Values estimated by a neural network for known or invented materials (not simulated directly).

[ML-HSE06] SmTaON2 (Ima2) (remark: 4f levels left out): estimated band-gap energy = 2.20 eV
[ML-HSE06] LaGd4Sb5 (Immm, no. 71): estimated band-gap energy = 0.00 eV
[ML-HSE06] Ca2BiTaO6 (P21, no. 4): estimated band-gap energy = 4.27 eV
[ML-HSE06] CuMgAsS (I212121, no. 24): estimated band-gap energy = 0.63 eV
[ML-HSE06] Te15H17N3O2S (P-1, no. 2): estimated band-gap energy = 0.97 eV
[ML-HSE06] Tl2ZrO3 (Cmc21, no. 36): estimated band-gap energy = 3.00 eV
[ML-HSE06] BaY2SnSe6 (P-62m, no. 189): estimated band-gap energy = 0.82 eV
[ML-HSE06] Li16In4SiTe12 (I23, no. 197): estimated band-gap energy = 1.74 eV
[ML-HSE06] Ba3SnO4 (Pmn21, no. 31): estimated band-gap energy = 2.99 eV
[ML-HSE06] Pd8Br8Cl21F3 (P-42m, no. 111): estimated band-gap energy = 1.40 eV
[ML-HSE06] GdTe2Se2Br5 (Pna21, no. 33): estimated band-gap energy = 1.77 eV
[ML-DD-r2SCANH with spin-orbit coupling] BaPd2Se4 (P2/c, no. 13): estimated band-gap energy = 1.24 eV
[ML-HSE06] CaMgIn (P-62m, no. 189): estimated band-gap energy = 0.00 eV
[ML-HSE06] Li2Ra4Hg7Si4S14 (P-3m1, no. 164): estimated band-gap energy = 1.83 eV
[ML-HSE06] Y4PtNb2O12 (C2/m, no. 12): estimated band-gap energy = 2.68 eV
[ML-HSE06] Po2MoRuBr12 (P-1): estimated band-gap energy = 1.25 eV
[ML-HSE06] La2YGa2WN6 (P-1, no. 2): estimated band-gap energy = 0.76 eV
[ML-HSE06] Ca2YLu3Te6Se2 (P-1, no. 2): estimated band-gap energy = 1.54 eV
[ML-HSE06] Hf3Ni4Bi2Sb2 (I-42m, no. 121): estimated band-gap energy = 0.61 eV
[ML-HSE06] V2MoTe5Se (Cm): estimated band-gap energy = 0.00 eV
[ML-HSE06] NaVCu2SeS3 (P21/c, no. 14): estimated band-gap energy = 2.00 eV
[ML-DD-RSH-CAM] Mg3N2 (R32, no. 155): estimated band-gap energy = 2.99 eV
[ML-HSE06] AgNb2Se4 (Cmce, no. 64): estimated band-gap energy = 0.00 eV
[ML-HSE06] NiTeO3 (P63, no. 173): estimated band-gap energy = 4.24 eV